* MgTa2Ir2 [F-43m]: ML-DFT-r2SCAN plasma frequency 2.6 eV
* La2YGe2 [C2/m]: ML-DFT-r2SCAN plasma frequency 1.4 eV
* VFe6Mn5 [Immm]: ML-DFT-r2SCAN plasma frequency 3.2 eV
* ordered La2Mg0.5Zn2.5 [P2]: ML-DFT-r2SCAN plasma frequency 2.6 eV